Machine-learning estimates, not calculations

TaSe3(001) [P21/m] deposited on Mo3Ge(110) [Pm-3n]
functional: surrogate r2SCAN+rVV10
interfacial work of separation: 2.5 J/m²

V5Si3(110) [I4/mcm] deposited on Mo5Si3(110) [I4/mcm]
functional: surrogate r2SCAN+rVV10
interfacial work of separation: 5.9 J/m²

Fm-3m Pt(110) on P63/mmc Zr(10-10)
functional: surrogate r2SCAN+rVV10
interfacial work of separation: 6.2 J/m²

KAgO(101) [I4/mmm] deposited on Ga2O3(01-12) [R-3c]
functional: surrogate r2SCAN+rVV10
interfacial work of separation: 1.1 J/m²

NbN(100) [Fm-3m] deposited on Ca2PI(10-14) [R-3m]
functional: surrogate r2SCAN+rVV10
remark: this method failed a lab check: work of separation
interfacial work of separation: 0.7 J/m²

Bi4Ge3O12(110) [I-43d] deposited on InNbO4(110) [P2/c]
functional: surrogate r2SCAN+rVV10
interfacial work of separation: 1.4 J/m²

Al(001)/X2 oxyorthosilicate-structured Y2SiO5(001) stack
functional: surrogate r2SCAN+rVV10
remark: this method failed a lab check: a work of adhesion's change between two substrates
interfacial work of separation: 0.9 J/m²

Bi2O2Te(112) [I4/mmm] deposited on PbClF(001) [P4/nmm]
functional: surrogate r2SCAN+rVV10
interfacial work of separation: 0.3 J/m²

Os(0001)/HfO2(110) (polar orthorhombic hafnia type) stack
functional: surrogate r2SCAN+rVV10
remark: this method failed a lab check: a work of adhesion's change between two substrates
interfacial work of separation: 1.9 J/m²

Cr2AlC(0001) [P63/mmc] deposited on K(111) [Im-3m]
functional: surrogate r2SCAN+rVV10
interfacial work of separation: 1.1 J/m²

Lu2Si2O7(110) [C2/m] deposited on CuInSe2(101) [I-42d]
functional: surrogate r2SCAN+rVV10
interfacial work of separation: 0.4 J/m²

La(111)/B-ended aluminium diboride-structured ScB2(11−21) stack
functional: surrogate r2SCAN+rVV10
remark: this method has passed no lab check, and failed one on pairs that react
interfacial work of separation: 3.6 J/m²

NbP(001) [I41md] deposited on Ta2B(101) [I4/mcm]
functional: surrogate r2SCAN+rVV10
interfacial work of separation: 4.7 J/m²

Fd-3m YNi2(100) on P63/mmc VP(10-10)
functional: surrogate r2SCAN+rVV10
interfacial work of separation: 3.2 J/m²

BaSiN2(010) [Cmce] deposited on BiTaO4(010) [Pnna]
functional: surrogate r2SCAN+rVV10
interfacial work of separation: 0.6 J/m²

YIr2(110) [Fd-3m] deposited on ZrSiSe(001) [P4/nmm]
functional: surrogate r2SCAN+rVV10
interfacial work of separation: 1.8 J/m²

Hf2S(0001) [P63/mmc] deposited on ZnO(11-20) [P63mc]
functional: surrogate r2SCAN+rVV10
remark: this method failed a lab check: work of separation
interfacial work of separation: 3.6 J/m²

C2/c Cu6Sn5(110) on P63/mmc Mg(0001)
functional: surrogate r2SCAN+rVV10
interfacial work of separation: 1.6 J/m²

R-3m PtCoO2(0001) on I-42m Cu2CdGeTe4(110)
functional: surrogate r2SCAN+rVV10
remark: this method failed a lab check: work of separation
interfacial work of separation: 3.2 J/m²

Co2Si(100) [Pnma] deposited on Pd7Se4(010) [P21212]
functional: surrogate r2SCAN+rVV10
interfacial work of separation: 3.4 J/m²

NbB2(10-11) [P6/mmm] deposited on Ni(111) [Fm-3m]
functional: surrogate r2SCAN+rVV10
interfacial work of separation: 4.2 J/m²

Pmmn Cu3Ge(001) on Pmn21 Cu2MgSiSe4(010)
functional: surrogate r2SCAN+rVV10
remark: this method failed a lab check: work of separation
interfacial work of separation: 0.9 J/m²

CdS(111)A [F-43m] deposited on V2MoO8(010) [Cmm2]
functional: surrogate r2SCAN+rVV10
interfacial work of separation: 0.5 J/m²

Fm-3m Cu(110) on Pbam Ti9Se2(100)
functional: surrogate r2SCAN+rVV10
interfacial work of separation: 3.8 J/m²

Fm-3m Th(100) on P2/c ScTaO4(110)
functional: surrogate r2SCAN+rVV10
remark: this method failed a lab check: work of separation
interfacial work of separation: 1.4 J/m²

YCu5(10-10) [P6/mmm] deposited on Mo(100) [Im-3m]
functional: surrogate r2SCAN+rVV10
interfacial work of separation: 3.9 J/m²

P-62m TaN(10-10) on P2/c LuTaO4(010)
functional: surrogate r2SCAN+rVV10
remark: this method failed a lab check: work of separation
interfacial work of separation: 2 J/m²

NbGa3(001) [I4/mmm] deposited on TaSb2(001) [C2/m]
functional: surrogate r2SCAN+rVV10
interfacial work of separation: 2.9 J/m²

P-3m1 Ti2O(10-10) on Pnma SrCaGe(100)
functional: surrogate r2SCAN+rVV10
remark: this method failed a lab check: work of separation
interfacial work of separation: 1.7 J/m²

P4/mmm TaRu(110) on R-3m RbLuO2(10-14)
functional: surrogate r2SCAN+rVV10
remark: this method failed a lab check: work of separation
interfacial work of separation: 1.5 J/m²

ErAuSn(110) [F-43m] deposited on BeS(110) [F-43m]
functional: surrogate r2SCAN+rVV10
interfacial work of separation: 1.1 J/m²

Cu2SnTe3(010) [Imm2] deposited on RbDyO2(10-14) [R-3m]
functional: surrogate r2SCAN+rVV10
remark: this method failed a lab check: work of separation
interfacial work of separation: 0.5 J/m²